Surrogate-model predictions

| Formula | Symmetry | Case | Method | Result |
|---|---|---|---|---|
| α-Al2O3 | - | one Te atom in place of a host O atom with the Ta-on-Al substitution as its nearest neighbour | ML-predicted HSE06 | energy lowering upon pairing, Ta_Al(+2) + Te_O(+2) → Ta_Al–Te_O(+4) -0.8 eV |
| C | Fd-3m | Cr on interstitial sites carrying total charge +2, diamond-cubic | ML-estimated r2SCAN | migration barrier 2.38 eV |